Neural-network predictions.

With ML-DFT-r2SCAN, we obtain for Ca2Ni3Ir (space group #194) a predicted band-gap energy of 0.0 eV. Calculations on an amorphous SiO2/HfO2 stack with an oxide layer whose cations are 75% gallium and 25% indium with ML-DFT-r2SCAN (remark: a learned potential made the glass; this method failed a lab check; the HfO2 is largely crystalline) yield a Vt shift of 0.05 V. With ML-r2SCAN with HSE06 band edges, we obtain for ScPt3 in contact with H-terminated diamond(100) (remark: this method failed a lab check) an n-type SBH of 4.8 eV. With ML-r2SCAN+rVV10, we obtain for amorphous Nb54Ge46 oxide (remark: a learned potential made the glass) a per-atom formation energy of -2.4 eV/atom. Calculations on amorphous Hf68La20Al12 oxide with ML-r2SCAN+rVV10 (remark: a learned potential made the glass) yield a per-atom formation energy of -3.7 eV/atom. Calculations on CoP2O7 (space group P21) with ML-r2SCAN+U yield a valence-band hole effective mass of 5 m0. With ML-DFT-r2SCAN, we obtain for Ga47Ta11Mo5B37 amorphous alloy (remark: a learned potential made the glass) a density of 7.7 g/cm³. Calculations on Mg7Si15In2Bi24 (space group #1) with ML-HSEsol yield a predicted band-gap energy of 0.4 eV. Calculations on K3InBr6 (space group I-4) with ML-r2SCAN+rVV10 yield a bulk modulus B of 15 GPa. Calculations on Mn on amorphous HfSiO4 with ML-DFT-r2SCAN (remark: a learned potential made the glass; this method failed a lab check) yield an EWF of 4.4 eV. Calculations on a substitutional sulfur impurity at the nitrogen site (S_N) in BaSi7N10 (space group #7) with ML-DFT-HSE06 (remark: further charges may be stable) yield a (0/-) level relative to the valence band maximum of 4.3 eV. Calculations on largely disordered Hf3Pd/amorphous HfO2 with ML-DFT-r2SCAN (remark: a learned potential made the glass) yield an unrelaxed work of separation of 4.1 J/m2. With ML-DFT-HSE06, we obtain for ZnN2O2F4 (space group #59) a predicted band-gap energy of 3.0 eV. Calculations on an orthorhombic W2C(010)/α-CdP2(100) junction with ML-r2SCAN+rVV10 (remark: this method failed a lab check) yield a W_sep of 2.5 J/m2. With ML-DFT-r2SCAN, we obtain for Cs2K3NbO6 (space group #12) a valence-band hole effective mass of 7 m0. With ML-DFT-r2SCAN, we obtain for Pt7Cu in contact with BeTe(001) an energy per unit interface area of 0.0 J/m2.